crystal; space group; system; theory; remark; result
N2 O1 Zr2; C2/m; Co interstitial defect; an ML model of the study of a defect (r2SCAN, against HSE06's band edges); further charges may be stable; E_form (mid-gap Fermi level, growth conditions favoring the defect) 1.63 eV
Ba1 Ca1 La2 O5; I4/mcm; H interstitial defect, at the allowed chemical potentials that minimize its formation energy; ML-r2SCAN with HSE06 band edges; further charges may be stable; formation energy for EF in the middle of the band gap 0.66 eV